Estimates, from a fitted model

ML-estimated band gap [electron volts]
Na5Pr(WO4)4: 4.07
K2Ag2ZrSe4: 2.12
RbDyHgS3 [Cmcm]: 3.02
CaFe2(SeO3)4: 2.52
K2Hg3I8: 2.54
BaGa2B1.9As0.1O7: 4.79
GdScFeBiO6: 1.99
RbTaMoS6 [Fd-3m]: 1.56
TiCu3AgS4: 1.65
Al0.74Ga0.26N: 5.16
Si0.97Ge0.03: 1.08
Li3BP4Se3S10: 2.73
La3PrN4: 1.28
CdIn4Sb4S: 0.36
ordered Cd0.875Hg0.125Te: 1.03
C6Cl3O2: 2.54